Estimates for ideal, clean interfaces

estimated r2SCAN+rVV10 predicts that R32 Ni3Se2(10-11) on P213 FeSi(110) (remark: this method failed a lab check: work of separation) has a work per unit area to separate the interface into two free surfaces of 1.82 J/m2.
estimated r2SCAN+rVV10 predicts that the In(101)/LiYF4(101) (scheelite structure) interface (remark: this method failed a lab check: a work of adhesion's change between two substrates) has a reversible work per unit area to separate the interface into two free surfaces of 0.29 J/m2.
estimated r2SCAN+rVV10 predicts that the V2O5(001) (P21/m)/SbI3(0001) (R-3) interface has a work per unit area to separate the interface into two free surfaces of 0.21 J/m2.
estimated r2SCAN+rVV10 predicts that the Yb(111) (Fm-3m)/V2GaC(0001) (P63/mmc) interface has a work per unit area to separate the interface into two free surfaces of 2.67 J/m2.